README: all listed values are machine-learned estimates of what the stated method would give and should not be cited as calculations or measurements. Some random noise has been added.

For Cl on S's site next to interstitial Ru in 2H-WS2 (P63/mmc), we find the estimated HSE06 binding energy (positive if they attract) (between neutral defects) to be 0.09 eV.
The entry for a vacancy on the W sublattice directly beside the lanthanum-on-W substitution in 1L WS2 records the estimated HSE06 binding energy (drop in energy from two distant neutral defects to one neutral pair) as about 1.0 eV.
Property: binding energy of the complex (positive if bound) for neutral defects; system: a complex of Au substituting for Ge and Bi substituting for O in α-quartz germanium oxide; estimated HSE06 value: 4.01 eV.
For a defect pair of a H substitutional on Sb and an O substitutional on Sb (HSb–OSb) in gallium antimonide, the estimated HSE06 binding energy E$_{b}$ for neutral defects (positive = bound) is 1.25 eV.
Estimated E_bind (neutral defects, positive = bound) for a Li-on-Zn substitution adjacent to Nb at an interstitial site (Li_Zn–Nb_i) in wurtzite ZnO (P6_3mc) (estimated HSE06): 4.14 eV.
The binding energy (positive if they attract) (between neutral defects) that estimated HSE06 assigns to Si on Se's site next to interstitial Cr in zinc-blende ZnSe (F-43m) is 3.99 eV.
